Surrogate-model predictions

NbAu2(10-10)/ZrRu(111) stack by ML-estimated r²SCAN+rVV10 => interfacial work of separation 4.5 J m-2
Ir2Si(001)/YB2(10-10) stack by ML-estimated r²SCAN+rVV10 => interfacial work of separation 5.3 J m-2
P42/nmc Nb4O5(201) on P63/mmc NbSe2(0001) by ML-estimated r²SCAN+rVV10 => interfacial work of separation 1.5 J m-2
P63/mmc Ti3AlC2(0001) on P21/c Ca3WO6(010) by ML-estimated r²SCAN+rVV10 (remark: this method failed a lab check: work of separation) => interfacial work of separation 3 J m-2
Pt2Si(101)/Ti2GaC(0001) stack by ML-estimated r²SCAN+rVV10 => interfacial work of separation 4.4 J m-2
bcc W(100)/ZnGeN2(100) stack by ML-estimated r²SCAN+rVV10 (remark: this method failed a lab check: work of separation) => interfacial work of separation 3.6 J m-2
Zr5Al3C(0001)/Rh(111) stack by ML-estimated r²SCAN+rVV10 => interfacial work of separation 4.9 J m-2
V3Si(110)/Ag2SiO3(010) stack by ML-estimated r²SCAN+rVV10 (remark: this method failed a lab check: work of separation) => interfacial work of separation 3.2 J m-2